Surrogate-model predictions for possibly hypothetical materials (not first-principles results).

ML-r²SCAN shifted to the HSE06 gap gives F8 Li2 Ru1 Zn1 (space group Cmmm) a refractive index at 589 nm for light polarized along c of 1.64.